Predictions of a model fitted to DFT for known or invented materials (not calculations):

crystal  space group  functional  compression modulus [GPa]
orthorhombic Sc4Al3Cu4Si2Ru6  C2221  ML-r2SCAN  172